Estimates for ideal, clean interfaces

surrogate r2SCAN+rVV10 predicts that MoSe2 (0001)/La4Ti3O12 (0001) has a work of interfacial separation of 0.5 J m⁻².